These calculated values have been blurred a little, so none is exact.

With approximate HSE06, the trap depth Ec − Et (2+/+) for the N_O–Ca_Y pair in cubic Y2O3 (Ia-3) is 2.99 eV.
For reference, the approximate HSE06 trap depth Ec − Et (+/0) for Al on Si's site next to C on Si's site in 3C-SiC (F-43m) is 2.49 eV.
Here the trap depth Ec − Et (0/−) for As on N's site next to interstitial N in wurtzite GaN (P63mc) (remark: As_N–N_i(-1) is lower with its parts further apart) is given by approximate HSE06 as 0.49 eV.
The table lists the approximate HSE06 trap depth Ec − Et (0/−) for the N_O–Al_Ga pair in InGaZnO4 (P2/m, ordered alloy structure) as about 1.21 eV.
For the Si_i–P_Si pair in diamond cubic Si (Fd-3m) (remark: the host may rearrange around P_Si–Si_i(+3); P_Si–Si_i(+1) has rearranged away from the named sites; at or just beyond a band edge in HSE06), the approximate HSE06 trap depth Ec − Et (3+/+) is 1.20 eV.
The trap depth Ec − Et (0/−) obtained with approximate HSE06 for the v_O–Ta_Zr pair in monoclinic ZrO2 (P21/c) is 0.04 eV.
